Surrogate-model predictions

Compound; Method; Remark; Interfacial work of separation [J m-2]
hexagonal palladium monotelluride (10-10)/rhombohedral antimony telluride (0001) interface; ML-predicted r²SCAN+rVV10; this method failed a lab check: work of separation; 0.3
orthorhombic Pd3B(010)/cubic ruthenium aluminide (111) interface; ML-predicted r²SCAN+rVV10; -; 3.9